Estimates for ideal, clean interfaces

tetragonal Fe₂B(001)/cubic RbF(100) junction
functional: surrogate r2SCAN+rVV10
remark: this method failed a lab check: work of separation
work of separation: 0.38 J/m²